Values estimated by a neural network for materials that may not exist (not calculations):

an ML model of a learned potential gives amorphous SiAsS (atomic ratio Si:As:S = 6:12:82) a mass density of 2.17 g cm⁻³.
an ML model of a learned potential gives amorphous SbTe (atomic ratio Sb:Te = 36:64) a mass density of 6.07 g cm⁻³.